Surrogate-model predictions

ML-predicted HSE06 gives the Vac_Hf–I_O complex in monoclinic HfO₂ (P2₁/c, No. 14) a complex binding energy for neutral pair from neutral constituents (positive means attraction) of 8.47 eV.